ML-r2SCAN predicts that Sm2Y2CoPt3 (space group Pmm2) has a plasma frequency of 2.75 eV. ML-optB86b-vdW predicts that Zr₂YAs₃ (space group No. 71) has a formation energy of -1.35 eV/atom. ML-r2SCAN with HSE06 band edges predicts that Cu on the Zn site in Zn₄Cu₂Ca₉O₁₄ (space group No. 12) (at the allowed chemical potentials that minimize its formation energy) (remark: further charges may be stable) has a formation energy with Fermi level in mid gap of 0.74 eV. ML-r2SCAN predicts that MgLi₂As₂ (space group No. 186) has an estimated band gap of 0.00 eV. ML-r2SCAN+rVV10 with HSE06 band edges gives the orthorhombic BaCO₃(001)/tetragonal Cu₂HgSiTe₄(110) heterojunction a valence offset (film less substrate) of -1.96 eV. ML-r2SCAN gives Sn/Zr site exchange in Sn₃Zr (space group No. 139) (charge: 0) an energy to exchange two nearby atoms of 2.04 eV. ML-r2SCAN+rVV10 with HSE06 band edges predicts that an orthorhombic ScGe₂(010)/cubic ZnAl₂O₄(110) stack (remark: this method failed a lab check) has an electron barrier of 2.05 eV. ML-r2SCAN+rVV10 gives amorphous Si90N3C7 at 2.244 g/cm³ (remark: a learned potential made the glass) a Young's modulus of 118 GPa. an ML model of a dielectric-dependent hybrid + SOC gives SrSnO₃/AgTaO₃ on a (001) CaZrO₃ substrate (remark: this method failed a lab check) a hole barrier from the first layer into the second of -1.24 eV. ML-r2SCAN gives SrCa3S4 (space group R-3m) an electronic permittivity by r2SCAN of 4.50. ML-HSE06 gives O on Hf's site in MgHfO3 (space group Pc) (remark: further charges may be stable) a transition level above valence band (0/-1) of 2.33 eV. ML-r2SCAN+rVV10 predicts that the (0 1 1) CaBi₂F₁₂ surface (space group No. 2) (from the bulk band edges) has an ionization potential of 11.07 eV.